Estimated by a model fitted to DFT

formula  space group  system  theory  remark  result
4H-SiC  P6_3mc  vacancy-assisted diffusion of substitutional Ru on Si sites, +2 charge state  surrogate r2SCAN meta-GGA  -  migration barrier 5.64 eV
Al2O3  C2/m  Ru migration by the interstitial mechanism, θ-phase, charge +4  ML-r2SCAN meta-GGA  -  migration barrier 1.99 eV
polar orthorhombic HfO2  Pca2_1  pair made of a Se dopant on an O site and a Ta dopant on a Hf site  ML-predicted HSE06 hybrid DFT  shallow levels aren't counted  E_CBM - E(2−/3−) 0.84 eV
wurtzite GaN  -  pair made of a C dopant on a N site and a Re dopant on a Ga site  estimated HSE06 hybrid DFT  -  binding energy of the complex for (C_N–Re_Ga)^1+ formed from C_N^1- + Re_Ga^2+ (energy released on pairing) 1.74 eV